Estimates from a network trained on simulations (not first-principles results):

Co4HfV (space group F-43m, #216) by ML-r2SCAN -> absorption of a small sphere in water (700 to 1350 nm) 3.46 μm²/μm³
BaIr4La2Sb2 (space group R-3m, #166) by ML-r²SCAN+rVV10 -> absorption of a small sphere in water (700 to 1350 nm) 4.99 μm²/μm³
Zr2Ni4GaSb (space group P-3m1) by ML-r2SCAN -> absorption of a small sphere in water (700 to 1350 nm) 6.05 μm²/μm³
Sr2Ir4GaAs3 (space group P-4m2) by ML-r2SCAN -> absorption of a small sphere in water (700 to 1350 nm) 5.65 μm²/μm³
HgLu4Bi5 (space group Immm) by ML-r²SCAN+rVV10 -> absorption of a small sphere in water (700 to 1350 nm) 5.78 μm²/μm³
HfIrNbNiZn (space group P4/mmm, #123) by ML-r2SCAN -> absorption of a small sphere in water (700 to 1350 nm) 4.21 μm²/μm³
CHfSeZr (space group I-4m2, #119) by ML-r2SCAN -> absorption of a small sphere in water (700 to 1350 nm) 6.39 μm²/μm³
Ca2SSbZr (space group P1, #1) by ML-r²SCAN+rVV10 -> absorption of a small sphere in water (700 to 1350 nm) 6.88 μm²/μm³
AsBa2P2Pd3 (space group Immm, #71) by ML-r2SCAN -> absorption of a small sphere in water (700 to 1350 nm) 9.5 μm²/μm³
CuPd3Re4 (space group P4/mmm, #123) by ML-r2SCAN -> absorption of a small sphere in water (700 to 1350 nm) 2.75 μm²/μm³
BiCHf6 (space group R-3m, #166) by ML-r2SCAN -> absorption of a small sphere in water (700 to 1350 nm) 4.80 μm²/μm³
SSe2Y3 (space group P-3m1, #164) by ML-r2SCAN -> absorption of a small sphere in water (700 to 1350 nm) 3.89 μm²/μm³